Estimated by a model fitted to DFT

P63/mmc Tb(10-11) on Pm-3n W(110) by estimated r2SCAN+rVV10 => work of separation W$_{sep}$ 3.99 J m⁻²
cubic CsPbBr$_3$ (110) grown on MoSe$_2$ (0001) by estimated r2SCAN+rVV10 => work of separation W$_{sep}$ 0.21 J m⁻²
TiIr$_3$ (110) grown on MgSc$_2$S$_4$ (110) by estimated r2SCAN+rVV10 (remark: this method failed a lab check: work of separation) => work of separation W$_{sep}$ 2.28 J m⁻²
Fe$_4$N (111) grown on NdGaO$_3$ (110) by estimated r2SCAN+rVV10 (remark: this method failed a lab check: work of separation) => work of separation W$_{sep}$ 2.15 J m⁻²
I4/mmm In(110) on C2/c Ta2O5(110) by estimated r2SCAN+rVV10 (remark: this method failed a lab check: work of separation) => work of separation W$_{sep}$ 0.81 J m⁻²
Pd (100) grown on PtF$_4$ (100) by estimated r2SCAN+rVV10 (remark: this method failed a lab check: work of separation) => work of separation W$_{sep}$ 1.42 J m⁻²
BeS (100) grown on TeO$_2$ (100) by estimated r2SCAN+rVV10 => work of separation W$_{sep}$ 1.2 J m⁻²
AgCuS (100) grown on Cu$_2$CdSiSe$_4$ (010) by estimated r2SCAN+rVV10 => work of separation W$_{sep}$ 0.46 J m⁻²